Machine-learning estimates, not calculations

| formula | symmetry | system | functional | remark | result |
|---|---|---|---|---|---|
| α-GaN | - | complex of substitutional B on the Ga sublattice and W at a Ga site | surrogate HSE06 | - | binding energy (positive if they attract) (between neutral defects) 0.27 eV |
| 4H-SiC | - | Cr in place of one C atom next to a Li atom at an interstitial site | ML-estimated HSE06 | shallow levels aren't counted | E(+3/+2) − E_VBM 0.55 eV |
| α-quartz SiO2 | - | nearest-neighbor pair of Cd at a Si site and an Al_Si substitution | ML-HSE06 | - | fixed-charge binding energy (q = -2) -0.36 eV |
| HfO2 | Pca21 | one Nb atom in place of a host Hf atom directly beside the Lu-on-Hf substitution | surrogate HSE06 | - | pair binding energy (Lu_Hf(-1) + Nb_Hf(-3) → Lu_Hf–Nb_Hf(-4)) -0.27 eV |
| ZB GaAs | - | nearest-neighbor pair of a Li interstitial and an extra, interstitial Li atom | surrogate HSE06 | shallow levels aren't counted | transition level above valence band (+2/0) 1.26 eV |
| ZrO2 | P21/c | +2 state of interstitially diffusing Co, monoclinic | surrogate r2SCAN | - | migration barrier 3.2 eV |
| diamond | - | Be on C's site next to interstitial Li | surrogate HSE06 | shallow levels aren't counted | CBM-referenced depth of ε(+1/0) 4.93 eV |
| Al2O3 | R-3c | N(i) in the +1 charge state, corundum | ML-r2SCAN | - | diffusion barrier 2.65 eV |
| diamond-cubic germanium | Fd$\bar{3}$m | vanadium interstitial defect paired with a substitutional iodine dopant | surrogate HSE06 | shallow levels aren't counted | donor ionization energy (0/+1) 0.07 eV |
| silicon | - | Br interstitial carrying total charge -1 | surrogate r2SCAN | - | migration enthalpy 1.07 eV |
| quartz-type GeO2 | - | nearest-neighbor pair of substitutional niobium on the germanium sublattice and aluminum at a germanium site | ML-predicted HSE06 | shallow levels aren't counted | transition level above valence band (0/-1) 5.4 eV |
| 2H-WS2 | - | substitutional Ta on the W site with Sb on the W sublattice as its nearest neighbour | estimated HSE06 | - | neutral-state association energy -0.22 eV |
| bixbyite In2O3 | Ia-3 | complex of an extra, interstitial C atom and an extra, interstitial Cu atom | ML-predicted HSE06 | - | binding energy (positive if they attract) (C_i(+4) + Cu_i(+1) → C_i–Cu_i(+5)) -0.97 eV |